melt-quenched amorphous Si17.7La15.2Ta2.5O64.5 by ML-r2SCAN (remark: a learned potential made the glass) => predicted gap with tail states 4.43 eV